Task: estimate the ML-r²SCAN+U+rVV10 result for NbTl$_{2}$RbCl$_{5}$ (Immm, no. 71).
Answer: hole mass 5 m_e

Task: estimate the ML-r²SCAN+U result for NiV$_{3}$As$_{4}$O$_{16}$ (Pm, no. 6).
Answer: hole mass 6 m_e

Task: estimate the ML-r²SCAN result for Ga$_{3}$Se$_{4}$ (C2/m, no. 12).
Answer: hole mass 0.9 m_e

Q: What does ML-r²SCAN+rVV10 give for ordered MgSn$_{0.5}$Si$_{0.5}$P$_{2}$ (P1, no. 1)?
A: The hole mass is 0.7 m_e.

Task: estimate the ML-r²SCAN result for HfScMgN$_{3}$ (P3$_{1}$12, no. 151).
Answer: hole mass 0.7 m_e

Q: What does ML-HSE06 with spin-orbit coupling where it matters, averaged at 300 K, over all directions give for C$_{7}$H$_{7}$BO$_{3}$ (Pmn2$_{1}$, no. 31)?
A: The mean hole mass in HSE06 is 4 mₑ.

Q: What does ML-r²SCAN give for Ag$_{2}$ZnAl$_{2}$HfS$_{7}$ (Cmce, no. 64)?
A: The hole mass is 1.2 m_e.

Q: What does ML-r²SCAN give for CaBe8HgI10Br10 (P-1)?
A: The hole mass is 6 m_e.

Q: What does ML-r²SCAN give for mercury zinc beryllium telluride (Hg2ZnBeTe4) (C2/c)?
A: The hole mass is 0.5 m_e.

Q: What does ML-r²SCAN+rVV10 give for Mg4Ni8Se3O9 (C2)?
A: The hole mass is 1.3 m_e.

Q: What does ML-r²SCAN give for CsSbBrH$_{3}$ (I-42m, no. 121)?
A: The hole mass is 1.0 m_e.

Q: What does ML-r²SCAN give for MoHfNa$_{2}$O$_{6}$ (C2/c, no. 15)?
A: The hole mass is 4 m_e.

Task: estimate the ML-r²SCAN+rVV10 result for VBiSiO$_{6}$ (P-6c2, no. 188).
Answer: hole mass 0.9 m_e

Q: What does ML-r²SCAN give for RhCoKSe$_{3}$ (P2$_{1}$/m, no. 11)?
A: The hole mass is 3 m_e.

Q: What does ML-r²SCAN+rVV10 give for K2Ni(B4Ca2S2)2·2H2O (P21/c)?
A: The hole mass is 1.6 m_e.

Q: What does ML-r²SCAN give for Pu$_{3}$CaRb$_{2}$O$_{12}$ (P-1, no. 2)?
A: The hole mass is 14 m_e.

Q: What does ML-HSE06 with spin-orbit coupling where it matters, averaged at 300 K, over all directions give for ordered Hg$_{0.5}$Cd$_{0.25}$Mg$_{0.25}$S (I-42m, no. 121)?
A: The mean hole mass in HSE06 is 1.0 mₑ.

Q: What does ML-r²SCAN give for Ag24BiO4(PO4)7 (I23)?
A: The hole mass is 5 m_e.

Q: What does ML-r²SCAN give for In$_{4}$V$_{3}$TlCs$_{2}$O$_{16}$ (Pm, no. 6)?
A: The hole mass is 6 m_e.

Q: What does an ML model of a calculation of effective masses (r²SCAN on HSE06's structure, without spin-orbit coupling) give for CoAlSr$_{2}$C$_{4}$ (P3$_{1}$21, no. 152)?
A: The mean hole mass is 1.3 mₑ.

Q: What does ML-r²SCAN give for Zr$_{2}$RbCsAs$_{4}$O$_{11}$ (P-1, no. 2)?
A: The hole mass is 4 m_e.

Q: What does ML-r²SCAN give for La$_{2}$Ba$_{6}$B$_{4}$S$_{15}$ (P-42$_{1}$m, no. 113)?
A: The hole mass is 3.1 m_e.

Task: estimate the ML-r²SCAN+rVV10 result for ordered AgInTe$_{1.5}$Se$_{0.5}$ (C2, no. 5).
Answer: hole mass 0.4 m_e

Task: estimate the ML-r²SCAN+U result for CoNaO$_{2}$ (P6$_{3}$mc, no. 186).
Answer: hole mass 5 m_e